Surrogate-model predictions for possibly hypothetical materials (not simulated directly).

ML-DFT (r2SCAN) run on Ru2GaAlGe (space group I4mm), Ge and Ru on each other's sites, charge: 0 finished: formation energy of a close antisite pair = 3.2 eV
ML-DFT (r2SCAN) run on Fr4PbGe2S6 (space group C2, No. 5) finished: electron effective mass m* = 0.9 m₀
ML-r2SCAN+rVV10 with HSE06 band edges run on Fm-3m Cs2TeBr6(111) on I4/mmm KrF2(211) finished: valence band offset of the film with respect to the substrate = 3.1 eV
ML-DFT (r2SCAN) run on skutterudite rhodium triantimonide, neutral missing Sb atom (V_Sb), Sb-rich finished: formation energy = 3.0 eV
ML-r2SCAN+D3 run on amorphous Se-Ge-Si-Te-Sb (33 at.% Ge, 9 at.% Si, 6 at.% Te and 3 at.% Sb, balance Se) (remark: a learned potential made the glass) finished: estimated gap without tail states = 1.6 eV
ML-DFT (r2SCAN) run on Mg7Al (space group Fm-3m, No. 225) finished: B0 = 42 GPa
ML-r2SCAN+rVV10 run on amorphous aluminum silicon hafnium titanium oxide (Si/(Al+Si+Hf+Ti) = 0.38, Hf/(Al+Si+Hf+Ti) = 0.15, Ti/(Al+Si+Hf+Ti) = 0.09) (remark: a learned potential made the glass) finished: density (d) = 3.8 g/cm³
ML-hybrid DFT (HSE06) run on AgCaZnF6 (space group Fd-3m) finished: hole effective mass = 4 m₀